Q: What does ML-HSE06+SOC give for a HgZnSe (Hg content 50%)/CdSTe (Te content 37.5%) heterostructure grown on InP(110) (remark: this method failed a lab check)?
A: The conduction band offset of CdS₀.₆₂₅Te₀.₃₇₅ with respect to Hg₀.₅Zn₀.₅Se is 0.58 eV.

Q: What does ML-HSE06+SOC give for an InP/GaAsSb (Sb content 43.75%) heterostructure grown on In₀.₁₂₅Al₀.₈₇₅As(001) (remark: this method failed a lab check)?
A: The conduction band offset of GaAs₀.₅₆₂₅Sb₀.₄₃₇₅ with respect to InP is 0.25 eV.

Task: estimate the ML-HSE06+SOC result for an AlGaAs (Al content 12.5%)/InAlP (In content 56.25%) heterostructure grown on GaAs(110) (remark: this method failed a lab check).
Answer: conduction band offset of In₀.₅₆₂₅Al₀.₄₃₇₅P with respect to Al₀.₁₂₅Ga₀.₈₇₅As 0.05 eV

Task: estimate the ML-HSE06+SOC result for an InAsP (P content 93.75%)/In₀.₃₁₂₅Al₀.₂₅Ga₀.₄₃₇₅P heterostructure grown on In₀.₂₃₂₅Ga₀.₇₆₇₅As(001) (remark: this method failed a lab check).
Answer: conduction band offset of In₀.₃₁₂₅Al₀.₂₅Ga₀.₄₃₇₅P with respect to InAs₀.₀₆₂₅P₀.₉₃₇₅ 0.37 eV

Task: estimate the ML-HSE06+SOC result for a Hg₀.₂₅Cd₀.₇₅S₀.₁₂₅Se₀.₈₇₅/Zn₀.₅Mg₀.₅Se₀.₆₈₇₅Te₀.₃₁₂₅ heterostructure grown on ZnTe(001) (remark: this method failed a lab check).
Answer: conduction band offset of Zn₀.₅Mg₀.₅Se₀.₆₈₇₅Te₀.₃₁₂₅ with respect to Hg₀.₂₅Cd₀.₇₅S₀.₁₂₅Se₀.₈₇₅ 1.31 eV

Q: What does ML-HSE06+SOC give for Al0.8125Ga0.1875As/Al0.75Ga0.25As on Al0.375Ga0.625As(001) (remark: this method failed a lab check)?
A: The conduction band offset of Al₀.₇₅Ga₀.₂₅As with respect to Al₀.₈₁₂₅Ga₀.₁₈₇₅As is 0.03 eV.

Q: What does ML-HSE06+SOC give for a GaN/In₀.₁₂₅Al₀.₃₇₅Ga₀.₅N heterostructure grown on ZnO(101̄0) (remark: this method failed a lab check)?
A: The conduction band offset of In₀.₁₂₅Al₀.₃₇₅Ga₀.₅N with respect to GaN is 0.06 eV.

Q: What does ML-HSE06+SOC give for an AlPSb (Sb content 56.25%)/InAlAs (In content 31.25%) heterostructure grown on In₀.₂₅Ga₀.₇₅As(001) (remark: this method failed a lab check)?
A: The conduction band offset of In₀.₃₁₂₅Al₀.₆₈₇₅As with respect to AlP₀.₄₃₇₅Sb₀.₅₆₂₅ is 0.18 eV.

Q: What does ML-HSE06+SOC give for GaAs0.6875P0.3125/AlP on In0.3125Al0.6875P(001) (remark: this method failed a lab check)?
A: The conduction band offset of AlP with respect to GaAs₀.₆₈₇₅P₀.₃₁₂₅ is -0.58 eV.

Q: What does ML-HSE06+SOC give for an InAlAs (In content 43.75%)/InGaAs (In content 31.25%) heterostructure grown on GaAs(001) (remark: this method failed a lab check)?
A: The conduction band offset of In₀.₃₁₂₅Ga₀.₆₈₇₅As with respect to In₀.₄₃₇₅Al₀.₅₆₂₅As is -0.49 eV.

Q: What does ML-HSE06+SOC give for Al0.4375Ga0.5625As0.4375P0.5625/In0.375Ga0.625P on GaAs(001) (remark: this method failed a lab check)?
A: The conduction band offset of In₀.₃₇₅Ga₀.₆₂₅P with respect to Al₀.₄₃₇₅Ga₀.₅₆₂₅As₀.₄₃₇₅P₀.₅₆₂₅ is 0.10 eV.

Task: estimate the ML-HSE06+SOC result for Zn0.1875Cd0.5625Mg0.25S0.9375Te0.0625/Hg0.5Zn0.5S0.3125Se0.6875 on In0.75Al0.25As(001) (remark: this method failed a lab check).
Answer: conduction band offset of Hg₀.₅Zn₀.₅S₀.₃₁₂₅Se₀.₆₈₇₅ with respect to Zn₀.₁₈₇₅Cd₀.₅₆₂₅Mg₀.₂₅S₀.₉₃₇₅Te₀.₀₆₂₅ -0.82 eV

Task: estimate the ML-HSE06+SOC result for an AlGaSb (Al content 12.5%)/In₀.₂₅Al₀.₀₆₂₅Ga₀.₆₈₇₅As₀.₁₈₇₅Sb₀.₈₁₂₅ heterostructure grown on GaSb(001) (remark: this method failed a lab check).
Answer: conduction band offset of In₀.₂₅Al₀.₀₆₂₅Ga₀.₆₈₇₅As₀.₁₈₇₅Sb₀.₈₁₂₅ with respect to Al₀.₁₂₅Ga₀.₈₇₅Sb -0.31 eV

Q: What does ML-HSE06+SOC give for an AlAsSb (Sb content 93.75%)/ZnMgTe (Zn content 75%) heterostructure grown on InP(001) (remark: this method failed a lab check)?
A: The conduction band offset of Zn₀.₇₅Mg₀.₂₅Te with respect to AlAs₀.₀₆₂₅Sb₀.₉₃₇₅ is 0.32 eV.

Q: What does ML-HSE06+SOC give for GaAs0.5625Sb0.4375/In0.25Al0.1875Ga0.5625As0.25Sb0.75 on InP(001) (remark: this method failed a lab check)?
A: The conduction band offset of In₀.₂₅Al₀.₁₈₇₅Ga₀.₅₆₂₅As₀.₂₅Sb₀.₇₅ with respect to GaAs₀.₅₆₂₅Sb₀.₄₃₇₅ is 0.29 eV.

Q: What does ML-HSE06+SOC give for an AlGaAs (Al content 62.5%)/SiGe (Ge content 96.875%) heterostructure grown on AlAs(001) (remark: this method failed a lab check)?
A: The conduction band offset of Si₀.₀₃₁₂₅Ge₀.₉₆₈₇₅ with respect to Al₀.₆₂₅Ga₀.₃₇₅As is -0.25 eV.

Task: estimate the ML-HSE06+SOC result for an In₀.₁₈₇₅Ga₀.₈₁₂₅As₀.₁₈₇₅P₀.₈₁₂₅/AlAsP (P content 75%) heterostructure grown on InAs(001) (remark: this method failed a lab check).
Answer: conduction band offset of AlAs₀.₂₅P₀.₇₅ with respect to In₀.₁₈₇₅Ga₀.₈₁₂₅As₀.₁₈₇₅P₀.₈₁₂₅ 0.04 eV

Task: estimate the ML-HSE06+SOC result for a ZnMgSe (Zn content 68.75%)/Hg₀.₂₅Zn₀.₅Mg₀.₂₅S heterostructure grown on InP(001) (remark: this method failed a lab check).
Answer: conduction band offset of Hg₀.₂₅Zn₀.₅Mg₀.₂₅S with respect to Zn₀.₆₈₇₅Mg₀.₃₁₂₅Se -0.48 eV

Task: estimate the ML-HSE06+SOC result for In0.25Al0.75As0.75P0.25/GaP0.75Sb0.25 on ZnS0.875Te0.125(001) (remark: this method failed a lab check).
Answer: conduction band offset of GaP₀.₇₅Sb₀.₂₅ with respect to In₀.₂₅Al₀.₇₅As₀.₇₅P₀.₂₅ 0.30 eV

Q: What does ML-HSE06+SOC give for a Ge/Si₀.₈₁₂₅Zr₀.₁₈₇₅ heterostructure grown on Si₀.₇₅Ge₀.₂₅(001) (remark: this method failed a lab check)?
A: The conduction band offset of Si₀.₈₁₂₅Zr₀.₁₈₇₅ with respect to Ge is -0.42 eV.

Task: estimate the ML-HSE06+SOC result for In0.25Ga0.75As0.125Sb0.875/In0.25Al0.75As on InP(001) (remark: this method failed a lab check).
Answer: conduction band offset of In₀.₂₅Al₀.₇₅As with respect to In₀.₂₅Ga₀.₇₅As₀.₁₂₅Sb₀.₈₇₅ 0.15 eV

Task: estimate the ML-HSE06+SOC result for In0.3125Al0.6875P/Ga0.1875Al0.8125P on GaAs(001) (remark: this method failed a lab check).
Answer: conduction band offset of Ga₀.₁₈₇₅Al₀.₈₁₂₅P with respect to In₀.₃₁₂₅Al₀.₆₈₇₅P -0.20 eV

Q: What does ML-HSE06+SOC give for an InGaAs (In content 50%)/AlGaSb (Al content 12.5%) heterostructure grown on InAs(001) (remark: this method failed a lab check)?
A: The conduction band offset of Al₀.₁₂₅Ga₀.₈₇₅Sb with respect to In₀.₅Ga₀.₅As is 0.91 eV.

Q: What does ML-HSE06+SOC give for a GeSn (Sn content 12.5%)/InAlP (In content 31.25%) heterostructure grown on AlAs₀.₅Sb₀.₅(001) (remark: this method failed a lab check)?
A: The conduction band offset of In₀.₃₁₂₅Al₀.₆₈₇₅P with respect to Ge₀.₈₇₅Sn₀.₁₂₅ is 0.35 eV.